Surrogate-model predictions

Task: estimate the estimated HSE06 result for a Sc_Hf substitution beside As replacing an O atom in monoclinic HfO2 [P21/c].
Answer: defect-pair binding energy for As_O(+7) + Sc_Hf(-1) → As_O–Sc_Hf(+6) 2.25 eV